ML-r2SCAN predicts that SrLaMgOsO6 (P1, no. 1) has an electron density-of-states effective mass of 5 m_0.
ML-r2SCAN+U predicts that La2HgGaO6 (P2_1/c, no. 14) has an electron density-of-states effective mass of 5 m_0.
ML-r2SCAN+rVV10 gives MnO4H8Cl2 (C2/m, no. 12) an electron density-of-states effective mass of 0.4 m_0.
ML-r2SCAN+U predicts that Zn2Mn2Nb2O9 (P-3c1, no. 165) has an electron density-of-states effective mass of 1.1 m_0.
ML-r2SCAN+U+rVV10 gives KNaMgCl6 (P-31c, no. 163) an electron density-of-states effective mass of 13 m_0.
ML-r2SCAN gives SrBi2B4O10 (P-1, no. 2) an electron density-of-states effective mass of 3 m_0.
ML-r2SCAN+U gives BeB2NiO6 (C2/c, no. 15) an electron density-of-states effective mass of 5 m_0.
ML-r2SCAN predicts that Li2HfS3 (C2/m, no. 12) has an electron density-of-states effective mass of 1.0 m_0.
ML-r2SCAN+U+rVV10 gives Fr5LiW3Cl23 (P4/mmm, no. 123) an electron density-of-states effective mass of 3 m_0.
ML-r2SCAN+rVV10 gives RbCeTe2 (R-3m) an electron density-of-states effective mass of 19 m_0.
ML-r2SCAN+U predicts that Ni3B7O13Br (P-1) has an electron density-of-states effective mass of 23 m_0.
ML-r2SCAN+rVV10 gives C6Sc6BiCl4N3 (P-1) an electron density-of-states effective mass of 3 m_0.
ML-r2SCAN+rVV10 predicts that Zn4AsPO (Cmcm) has an electron density-of-states effective mass of 0.24 m_0.
ML-r2SCAN predicts that SrAl2Ge2O8 (P2_1/c, no. 14) has an electron density-of-states effective mass of 0.4 m_0.
ML-r2SCAN gives Na2ZnCl2F2 (C2/m, no. 12) an electron density-of-states effective mass of 0.5 m_0.
ML-r2SCAN gives La3AsO3 (R-3, no. 148) an electron density-of-states effective mass of 1.3 m_0.
ML-r2SCAN+rVV10 predicts that RbLi2InBr6 (R-3, no. 148) has an electron density-of-states effective mass of 1.0 m_0.
ML-r2SCAN+rVV10 gives C28H16Br4O2S2 (P-1, no. 2) an electron density-of-states effective mass of 5 m_0.
ML-r2SCAN predicts that La3NbO7 (Cmcm, no. 63) has an electron density-of-states effective mass of 3 m_0.
ML-r2SCAN+rVV10 predicts that P12H6Cl4 (C2/c, no. 15) has an electron density-of-states effective mass of 1.9 m_0.
ML-r2SCAN predicts that Fr4RuO4 (I4/m, no. 87) has an electron density-of-states effective mass of 13 m_0.
ML-r2SCAN gives Ca6GeO8 (Fm-3m, no. 225) an electron density-of-states effective mass of 0.4 m_0.
ML-r2SCAN+rVV10 gives Sb12H34Cl6O14Tb2 (P1, no. 1) an electron density-of-states effective mass of 3 m_0.
ML-r2SCAN+rVV10 gives C14H12CdTh4O5S2 (C2/c, no. 15) an electron density-of-states effective mass of 5 m_0.